# Machine-learning estimates for materials that may not exist

Cd2Cu6Ti3GeO12 [P-1] | ML-r²SCAN+U | total (electronic + ionic) dielectric constant: 17.9
BaCa3O8 [P2/c] | ML-r²SCAN | total (electronic + ionic) dielectric constant: 12.9
CuMgNaH4 [P21/m] | ML-r²SCAN | total (electronic + ionic) dielectric constant: 10.6
Y2Ac3LiBaGeTe7 [P21] | ML-r²SCAN | total (electronic + ionic) dielectric constant: 20.6
HgAlO4B [Pnma] | ML-r²SCAN | total (electronic + ionic) dielectric constant: 10.5
In2Mg3Ge3O12 [Ia-3d] | ML-r²SCANh | total (electronic + ionic) dielectric constant: 16.8
BiCa4SbS [Cmcm] | ML-r²SCAN and r²SCAN+rVV10 | total (electronic + ionic) dielectric constant: 20.6
SnZn2ZrMg3N6 [I-4] | ML-r²SCAN | total (electronic + ionic) dielectric constant: 10.6
MnLiRb2F6 [Immm] | ML-r²SCAN+U and HSE06 | total (electronic + ionic) dielectric constant: 7.1
ZnBeO2 [Cm] | ML-r²SCAN and r²SCAN+rVV10 | total (electronic + ionic) dielectric constant: 8.1
Lu2Ga2Ni9O15 [C2/m] | ML-HSE | total (electronic + ionic) dielectric constant: 13.0
HfZnMgO4 [Imma] | ML-r²SCANh | total (electronic + ionic) dielectric constant: 14.6